Surrogate-model predictions

formula	symmetry	system	method	result
SiC	P63mc	Na migration by the vacancy mechanism, 4H, on C's site, paired with a vacancy of C, charge +1	ML-estimated HSE06	migration barrier 4.68 eV
ZnSe	F-43m	mobile interstitial Be with charge 0, zinc-blende	estimated HSE06	energy barrier for diffusion (excluding formation) 0.77 eV
Al2O3	R-3c	vacancy-assisted Fe on Al sites (with V_Al) carrying total charge -1, corundum	ML-estimated r2SCAN	migration barrier 2.71 eV